compound & method & remark & work of separation [J/m²] \\
\hline
film of Ir (111) on B-terminated NbB2 (0001) (aluminium diboride type) & ML-r2SCAN+rVV10 & this method failed a lab check & 4.3 \\